Estimated by a model fitted to DFT

Q: What does ML-HSE06 give for a Mg_Sn substitution paired with substitutional phosphorus on the tin sublattice in rutile SnO2?
A: The pair binding energy at total charge +2 is 0.71 eV.

Task: estimate the estimated HSE06 result for Cu on Si's site next to O on N's site in sinoite (Si2N2O).
Answer: binding energy (positive if they attract) (Cu_Si(0) + O_N(+1) → Cu_Si–O_N(+1)) 1.2 eV

Q: What does surrogate HSE06 give for the Al_Si-Fe_C complex in 4H-SiC?
A: The binding energy (positive if they attract) (Al_Si(-1) + Fe_C(+1) → Al_Si–Fe_C(0)) is 0.97 eV.

Task: estimate the estimated HSE06 result for interstitial Li beside substitutional Mg on the Si sublattice in β-Si3N4.
Answer: binding energy of the -3 complex -0.41 eV

Q: What does surrogate HSE06 give for interstitial C next to interstitial Na in monoclinic ZrO2?
A: The energy lowering upon pairing, C_i(+4) + Na_i(+1) → C_i–Na_i(+5) is -0.33 eV.

Task: estimate the surrogate HSE06 result for Be occupying one Hf site and the Ti_Hf substitutional defect on neighbouring sites in o-HfO2 in Pca21.
Answer: charge-conserving binding energy for Be_Hf(+1) + Ti_Hf(+1) → Be_Hf–Ti_Hf(+2) 0.45 eV

Task: estimate the ML-HSE06 result for the Y-on-Si substitution next to interstitial K in α-quartz SiO2.
Answer: binding energy associated with Y_Si(-1) + K_i(+1) → Y_Si–K_i(0) 1.43 eV

Task: estimate the ML-estimated HSE06 result for one Cu atom in an interstitial position and substitutional Sr on the In site side by side in bixbyite In2O3.
Answer: binding energy (positive if they attract) (Sr_In(0) + Cu_i(+2) → Sr_In–Cu_i(+2)) 1.05 eV

Q: What does ML-HSE06 give for the first-neighbour pair formed by one In atom in place of a host Ga atom and Se occupying one N site in wurtzite GaN?
A: The neutral complex dissociation energy is -0.19 eV.

Task: estimate the surrogate HSE06 result for Cd on Si's site next to interstitial H in diamond cubic Si in Fd-3m.
Answer: energy gain upon Cd_Si(0) + H_i(+1) → Cd_Si–H_i(+1) 1.04 eV

Task: estimate the surrogate HSE06 result for a complex of interstitial H and W occupying one Ge site at nearest-neighbour separation in diamond-cubic Ge.
Answer: binding energy of the neutral pair 1.56 eV

Task: estimate the ML-predicted HSE06 result for F substituting for Se paired with Ti on the Zn sublattice at nearest-neighbour distance in zinc-blende ZnSe in F-43m.
Answer: binding energy (positive if they attract) (Fermi level at the conduction band's bottom) 0.62 eV

Task: estimate the surrogate HSE06 result for a single Ni interstitial adjacent to Cl on the S sublattice in zinc-blende ZnS.
Answer: binding energy for Cl_S(+1) + Ni_i(+1) → Cl_S–Ni_i(+2) -0.48 eV

Task: estimate the ML-estimated HSE06 result for Re on Al's site next to interstitial Cu in rhombohedral LaAlO3 in R-3c.
Answer: binding energy associated with Re_Al(-1) + Cu_i(-1) → Re_Al–Cu_i(-2) 0.75 eV

Q: What does ML-predicted HSE06 give for silicon at a nitrogen site next to zinc at an aluminum site in wurtzite AlN in P63mc?
A: The binding energy (positive if they attract) (Fermi level at the valence band's top) is 3.52 eV.

Task: estimate the surrogate HSE06 result for the nearest-neighbour pair of Cd on the Ti sublattice and Fe at a site normally held by Ti in tetragonal SrTiO3.
Answer: pair binding energy at total charge -1 0.15 eV

Q: What does ML-estimated HSE06 give for C on B's site next to Mo on B's site in cubic BN?
A: The binding energy of the -1 complex is 1.92 eV.

Task: estimate the ML-estimated HSE06 result for an interstitial Co atom next to Cu at an interstitial site in cubic diamond (C).
Answer: energy lowering upon pairing, Co_i(+1) + Cu_i(+1) → Co_i–Cu_i(+2) -0.77 eV

Task: estimate the ML-predicted HSE06 result for tellurium on the oxygen site beside tin at a titanium site in anatase TiO2.
Answer: binding energy of the complex formed via Sn_Ti(0) + Te_O(+8) → Sn_Ti–Te_O(+8) -0.08 eV

Task: estimate the ML-predicted HSE06 result for the Se_As-Ti_Ga pair in zinc-blende GaAs in F-43m.
Answer: binding energy evaluated at the conduction band's bottom 0.18 eV

Q: What does surrogate HSE06 give for S on the Ge site paired with a vacancy on the Ge site in SiGe, ordered as zinc blende (the real alloy is random)?
A: The charge-conserving binding energy for S_Ge(+1) + v_Ge(-1) → S_Ge–v_Ge(0) is 1.75 eV.

Q: What does estimated HSE06 give for Zn on Zr's site next to a vacancy of Hf in Hf0.5Zr0.5O2 in hafnia's polar orthorhombic form, with Hf and Zr in alternate (001) planes?
A: The binding energy of the complex formed via Zn_Zr(-2) + v_Hf(0) → Zn_Zr–v_Hf(-2) is 0.79 eV.

Task: estimate the ML-estimated HSE06 result for a complex of an As_In substitution and a missing In atom in zinc-blende InP in F-43m.
Answer: binding energy (positive if they attract) (As_In(+1) + v_In(-1) → As_In–v_In(0)) 1.37 eV

Q: What does surrogate HSE06 give for Zn on Hf's site next to interstitial Mn in hafnon, HfSiO4?
A: The neutral binding energy is 8.17 eV.

Q: What does ML-estimated HSE06 give for the Nb_Ce substitutional defect as a nearest neighbour of As occupying one Ce site in fluorite CeO2?
A: The energy gain upon As_Ce(+1) + Nb_Ce(+2) → As_Ce–Nb_Ce(+3) is 0.42 eV.